Approximate values: calculated results with some random noise added.

Density functional theory with approximate hybrid DFT (HSE06) puts the binding energy of the complex (positive means attraction) for neutral pair from neutral constituents for a tungsten divacancy in 2H-tungsten disulfide (P63/mmc) at 2.48 eV.
Evaluating the binding energy of the complex (positive means attraction) for neutral pair from neutral constituents for a complex of substitutional silicon on the aluminum site and an interstitial hydrogen atom in zinc blende aluminum arsenide with approximate hybrid DFT (HSE06) gives 2.35 eV.
Modelling a complex of substitutional gallium on the aluminum site and an interstitial hydrogen atom in wurtzite aluminum nitride with approximate hybrid DFT (HSE06), one finds that the binding energy of the complex (positive means attraction) for neutral pair from neutral constituents is about 0.06 eV.
In the approximate hybrid DFT (HSE06) description of a complex of substitutional lanthanum on the hafnium site and substitutional magnesium on the hafnium site in monoclinic ordered Hf0.5Zr0.5O2 (Pc, ordered mixed crystal) (remark: the host may rearrange around Mg_Hf(0)), the binding energy of the complex (positive means attraction) for neutral pair from neutral constituents is 1.43 eV.
[approximate hybrid DFT (HSE06)] The binding energy of the complex (positive means attraction) for neutral pair from neutral constituents for a complex of substitutional oxygen on the carbon site and substitutional phosphorus on the carbon site in 4H-silicon carbide (P63mc) is about 1.35 eV.
The binding energy of the complex (positive means attraction) for neutral pair from neutral constituents obtained with approximate hybrid DFT (HSE06) for a complex of substitutional rhenium on the tungsten site and a sulfur vacancy in tungstenite (tungsten disulfide) (P63/mmc) (remark: the donor level of Re_W is probably too deep) is about 1.1 eV.
The approximate hybrid DFT (HSE06) prediction for the binding energy of the complex (positive means attraction) for neutral pair from neutral constituents of C on Ga's site next to O on N's site in wurtzite GaN (P63mc) is about 1.07 eV.
For B on N's site next to C on N's site in h-BN (P63/mmc), the binding energy of the complex (positive means attraction) for neutral pair from neutral constituents expected from approximate hybrid DFT (HSE06) is about 0.7 eV.
The approximate hybrid DFT (HSE06) number for the binding energy of the complex (positive means attraction) for neutral pair from neutral constituents of C on Ga's site next to Si on Ga's site in wurtzite GaN (P63mc) is 0.58 eV.
In the case of a complex of substitutional lutetium on the hafnium site and an interstitial fluorine atom in monoclinic hafnium oxide (remark: Lu_Hf–F_i(0) can rearrange into a lower defect; the host may rearrange around Lu_Hf–F_i(0); Lu_Hf–F_i can rearrange into a lower defect; the host may rearrange around F_i(0); F_i can rearrange into a lower defect), the binding energy of the complex (positive means attraction) for neutral pair from neutral constituents from approximate hybrid DFT (HSE06) is about 1.06 eV.
System: Mg on Zn's site next to interstitial Zn in wurtzite ZnO (P63mc) (remark: Mg_Zn–Zn_i(+2) has rearranged away from the named sites); functional: approximate hybrid DFT (HSE06); binding energy of the complex (positive means attraction) for neutral pair from neutral constituents: 0.3 eV.
Applied to Be on Ga's site next to O on As's site in zinc-blende GaAs (F-43m), approximate hybrid DFT (HSE06) gives the binding energy of the complex (positive means attraction) for neutral pair from neutral constituents as 1.54 eV.
The approximate hybrid DFT (HSE06) binding energy of the complex (positive means attraction) for neutral pair from neutral constituents for a complex of substitutional carbon on the aluminum site and substitutional carbon on the oxygen site in corundum (alumina) (remark: a level of C_Al–C_O may be missing) is about 5.1 eV.
In the case of a complex of substitutional silicon on the arsenic site and substitutional tin on the gallium site in ZB gallium arsenide, the binding energy of the complex (positive means attraction) for neutral pair from neutral constituents from approximate hybrid DFT (HSE06) is about 2.18 eV.
